hexagonal CaTa4O11(11-20)/β-Zr2N2S(0001) was studied in ML-r2SCAN+rVV10 with HSE06 band edges, where its valence-band offset (CaTa4O11 minus Zr2N2S) equals -2.23 eV. C2/c Nb2O5(100) on R-3m KDyS2(10-14) was studied in ML-r2SCAN+rVV10 with HSE06 band edges (remark: 4f levels left out), where its valence-band offset (Nb2O5 minus KDyS2) equals -2.69 eV. Within ML-r2SCAN+rVV10 with HSE06 band edges, cubic C(100)/orthorhombic LaInO3(100) is found to have a valence-band offset (C minus LaInO3) of 2.06 eV. Within ML-r2SCAN+rVV10 with HSE06 band edges, C2/m Zn2V2O7(021) on P63mc InN(10-10) is found to have a valence-band offset (Zn2V2O7 minus InN) of -1.74 eV. Within ML-r2SCAN+rVV10 with HSE06 band edges, rhombohedral MgCN2(01-12)/tetragonal CuGaS2(103) is found to have a valence-band offset (MgCN2 minus CuGaS2) of -1.51 eV. Within ML-r2SCAN+rVV10 with HSE06 band edges, rhombohedral Al2O3(0001)/orthorhombic BaCu2Se2(001) is found to have a valence-band offset (Al2O3 minus BaCu2Se2) of -3.34 eV. trigonal MgO2H2(0001)/cubic GaSb(110) was studied in ML-r2SCAN+rVV10 with HSE06 band edges, where its valence-band offset (MgO2H2 minus GaSb) equals -1.05 eV. rhombohedral Ba3W2O9(01-12)/hexagonal Li3As(10-11) was studied in ML-r2SCAN+rVV10 with HSE06 band edges, where its valence-band offset (Ba3W2O9 minus Li3As) equals -3.99 eV. Within ML-r2SCAN+rVV10 with HSE06 band edges, trigonal Se(10-10)/rhombohedral RbTmS2(0001) (remark: 4f levels left out) is found to have a valence-band offset (Se minus RbTmS2) of -0.77 eV. orthorhombic SrZrO3(001)/tetragonal CdZnTe2(112) [zincblende (110)] was studied in ML-r2SCAN+rVV10 with HSE06 band edges, where its valence-band offset (SrZrO3 minus CdZnTe2) equals -2.83 eV. rhombohedral MnTiO3(0001)/hexagonal CaP(10-10) was studied in ML-r2SCAN+rVV10 with HSE06 band edges, where its valence-band offset (MnTiO3 minus CaP) equals -2.55 eV. P21/c La2Si2O7(001) on R3m Sb2TeSe2(0001), fit 2 was studied in ML-r2SCAN+rVV10 with HSE06 band edges, where its valence-band offset (La2Si2O7 minus Sb2TeSe2) equals -2.54 eV. zinc-blende AlSb(110)/tetragonal Ba2ZrO4(001) was studied in ML-r2SCAN+rVV10 with HSE06 band edges, where its valence-band offset (AlSb minus Ba2ZrO4) equals 2.74 eV. brownmillerite Ba2In2O5(100)/orthorhombic Al4CO4(010) was studied in ML-r2SCAN+rVV10 with HSE06 band edges, where its valence-band offset (Ba2In2O5 minus Al4CO4) equals 1.54 eV. Within ML-r2SCAN+rVV10 with HSE06 band edges, cubic ZnS(111)A/cubic SiC2N4(110) is found to have a valence-band offset (ZnS minus SiC2N4) of 0.63 eV. R-3m KPrTe2(0001) on Fm-3m LiBr(100) was studied in ML-r2SCAN+rVV10 with HSE06 band edges (remark: 4f levels left out), where its valence-band offset (KPrTe2 minus LiBr) equals 4.65 eV. cubic InP(110)/orthorhombic NiFe2O4(100) [spinel (110)] was studied in ML-r2SCAN+rVV10 with HSE06 band edges, where its valence-band offset (InP minus NiFe2O4) equals 0.77 eV. orthorhombic Ca2Si(100)/trigonal CaMg2Bi2(01-11), lattice match 4 was studied in ML-r2SCAN+rVV10 with HSE06 band edges, where its valence-band offset (Ca2Si minus CaMg2Bi2) equals -0.17 eV. Within ML-r2SCAN+rVV10 with HSE06 band edges, orthorhombic Y3GaO6(110)/tetragonal InGaAs2(100) [zincblende (110)] is found to have a valence-band offset (Y3GaO6 minus InGaAs2) of -2.71 eV. Within ML-r2SCAN+rVV10 with HSE06 band edges, F-43m InP(100) on Fd-3m Ge(110), fit 2 is found to have a valence-band offset (InP minus Ge) of -0.99 eV. P21/m V2O5(001) on P-3m1 ThCu2P2(10-11) was studied in ML-r2SCAN+rVV10 with HSE06 band edges, where its valence-band offset (V2O5 minus ThCu2P2) equals -2.44 eV. orthorhombic BaCO3(001)/hexagonal MoTe2(0001) was studied in ML-r2SCAN+rVV10 with HSE06 band edges, where its valence-band offset (BaCO3 minus MoTe2) equals -0.77 eV. Within ML-r2SCAN+rVV10 with HSE06 band edges, trigonal TiS2(0001)/rhombohedral LaAlO3(01-12) is found to have a valence-band offset (TiS2 minus LaAlO3) of 0.89 eV. tetragonal K2PtCl4(111)/cubic BeS(110) was studied in ML-r2SCAN+rVV10 with HSE06 band edges, where its valence-band offset (K2PtCl4 minus BeS) equals 0.01 eV. Within ML-r2SCAN+rVV10 with HSE06 band edges, cubic NaF(100)/M'-GdTaO4(001) (remark: 4f levels left out) is found to have a valence-band offset (NaF minus GdTaO4) of -2.00 eV. cubic BaO(100)/rhombohedral B(01-12), lattice match 2 was studied in ML-r2SCAN+rVV10 with HSE06 band edges, where its valence-band offset (BaO minus B) equals -2.29 eV. trigonal B2O3(01-11)/tetragonal Zn3P2(001) was studied in ML-r2SCAN+rVV10 with HSE06 band edges, where its valence-band offset (B2O3 minus Zn3P2) equals -5.73 eV. Within ML-r2SCAN+rVV10 with HSE06 band edges, Pnma Ca3AsN(100) on R-3c Al2O3(0001), fit 2 is found to have a valence-band offset (Ca3AsN minus Al2O3) of 4.73 eV. Within ML-r2SCAN+rVV10 with HSE06 band edges, cubic ZnS(100)/cubic Sc4C3(100) is found to have a valence-band offset (ZnS minus Sc4C3) of -1.91 eV. orthorhombic PbZrO3(011)/orthorhombic SrSi6N8(010) was studied in ML-r2SCAN+rVV10 with HSE06 band edges, where its valence-band offset (PbZrO3 minus SrSi6N8) equals -0.66 eV. Within ML-r2SCAN+rVV10 with HSE06 band edges, ferroelectric orthorhombic HfO2(100)/zircon-type CaCrO4(100) is found to have a valence-band offset (HfO2 minus CaCrO4) of 0.42 eV. orthorhombic CaNb2O4(100)/orthorhombic SrZrO3(010) was studied in ML-r2SCAN+rVV10 with HSE06 band edges, where its valence-band offset (CaNb2O4 minus SrZrO3) equals 3.82 eV.